Estimates, from a fitted model

Recall that the ML-estimated Poisson ratio of SnN is 0.20.
Recall that the ML-estimated Poisson ratio of Y2NiC2 is 0.31.